Within ML-r2SCAN+rVV10, BaMg2Se3 [Immm] is found to have a hole mass of 0.7 m_e. CsYTeSe [Pbcm] was studied in ML-r2SCAN+rVV10, where its formation energy equals -1.8 eV/atom. SrGdTiVS2O12 [P21] was studied in ML-r2SCAN, where its formation energy equals -2.6 eV/atom. Within ML-HSE06, praseodymium substituting for calcium (Pr_Ca) in CaMgSbF [P2_1/c] (remark: further charges may be stable; 4f levels left out) is found to have a transition level above valence band (+1/0) of 1.7 eV. Within ML-r2SCAN+rVV10, C2/m Nb2Se (001)/Fd-3m lanthanum hafnate (110) (remark: this method failed a lab check) is found to have a work of separation of 0.8 J/m². the a-SiO2/a-HfO2 heterostructure with a ternary oxide interlayer of 75 cation% Ge and 25 cation% Sn was studied in ML-r2SCAN (remark: a learned potential made the glass; this method failed a lab check; the HfO2 is largely crystalline), where its threshold shift equals -0.08 V. Sc3TaNb5Ru(001) surface [P4/mmm] was studied in ML-r2SCAN, where its work function equals 2.9 eV. Within ML-r2SCAN+U, a neutral Br vacancy in Mn2PSe2BrO2 [P213] (Br-rich) is found to have a formation energy of 3.1 eV.